Predictions of a model fitted to DFT for materials that may not exist:

With ML-r²SCAN+rVV10, we obtain for HfGeSe in No. 8 a B0 of 106 GPa.
With ML-r2SCAN, we obtain for In₄Nb₄Cu₄La₅Cl₂ in No. 139 a B0 of 67 GPa.
Calculations on Co₂Ag in No. 71 with ML-r2SCAN yield a B0 of 147 GPa.
Calculations on Cu₂Rh₅In in No. 19 with ML-r2SCAN yield a B0 of 209 GPa.